Compound & Space group & Case & Method & Remark & Transition level ε(0/1−) measured from the VBM [eV] \\
\hline
CaMg(AsO4)F & C2/c, no. 15 & tin-for-arsenic substitution & ML-r²SCAN with HSE06 band edges & further charges may be stable & 2.10 \\
CuBe2BS4 & Pmc2_1, no. 26 & vacant sulfur site & ML-DFT-HSE06 & further charges may be stable & 2.35 \\
ordered Ga0.25Al0.75N & Pm, no. 6 & cobalt-for-aluminum substitution & ML-r²SCAN with HSE06 band edges & further charges may be stable & 2.36 \\
MgS & Fm-3m, no. 225 & carbon-for-sulfur substitution & ML-r²SCAN with HSE06 band edges & further charges may be stable & 1.74 \\
BaGe2As2 & P4_2mc, no. 105 & carbon-for-arsenic substitution & ML-DFT-HSE06 & further charges may be stable & 0.04 \\
ordered Ga0.5Al0.5F3 & R-3, no. 148 & titanium-for-aluminum substitution & ML-r²SCAN with HSE06 band edges & further charges may be stable & 8.31 \\
ordered Mg0.75Zn0.25O & Pm-3m, no. 221 & nitrogen-for-oxygen substitution & ML-DFT-HSE06 & further charges may be stable & 1.29 \\
SnS2 & R-3m, no. 166 & cobalt-for-tin substitution & ML-r²SCAN+rVV10 with HSE06 band edges & further charges may be stable & 1.26 \\
Te2O5 & P2_1, no. 4 & carbon-for-oxygen substitution & ML-r²SCAN with HSE06 band edges & further charges may be stable & 2.38 \\
ThCl4 & I41/amd & Y on Th's site & ML-DFT-HSE06 & further charges may be stable & 0.82 \\
AgGaS2 & I-42d, no. 122 & vacant gallium site & ML-r²SCAN with HSE06 band edges & further charges may be stable & 0.90 \\
Ag2BeGeS4 & I-4, no. 82 & fluorine-for-sulfur substitution & ML-r²SCAN with HSE06 band edges & further charges may be stable & 1.24 \\
ordered CdTe0.75S0.25 & Pmn2_1, no. 31 & nitrogen-for-tellurium substitution & ML-r²SCAN+rVV10 with HSE06 band edges & further charges may be stable & 0.06 \\
Sr2AgP & R-3m, no. 166 & manganese-for-strontium substitution & ML-r²SCAN with HSE06 band edges & further charges may be stable & 1.05 \\
Sc2O3 & Ia-3, no. 206 & magnesium-for-scandium substitution & ML-DFT-HSE06 & further charges may be stable & 0.68 \\
Mg7Mn2S2O16 & Cmc21 & Cl on O's site & ML-r²SCAN with HSE06 band edges & further charges may be stable & 2.96 \\
CaMg3F8 & Pm-3m & Ca on Mg's site & ML-r²SCAN with HSE06 band edges & further charges may be stable & 8.69 \\
La2O2Se & P-3m1, no. 164 & indium-for-lanthanum substitution & ML-DD-RSH-CAM & further charges may be stable & 2.72 \\
CaY2HfSe6 & C2/c & N on Se's site & ML-DFT-HSE06 & further charges may be stable & 0.11 \\
CoGaSeS & Cc & Co vacancy & ML-r²SCAN with HSE06 band edges & further charges may be stable & 0.63 \\
ordered InAs0.875P0.125 & F-43m, no. 216 & magnesium-for-indium substitution & ML-r²SCAN+rVV10 with HSE06 band edges & further charges may be stable & 0.03 \\
GaSbSe3 & Pnma, no. 62 & selenium antisite on the antimony site & ML-r²SCAN+rVV10 with HSE06 band edges & further charges may be stable & 0.82 \\
SrMoO4 & P2_1/c, no. 14 & hydrogen interstitial & ML-DFT-HSE06 & further charges may be stable & 5.01 \\
ZnSiN2 & Pna2_1, no. 33 & lithium-for-zinc substitution & ML-DFT-HSE06 & further charges may be stable & 0.51 \\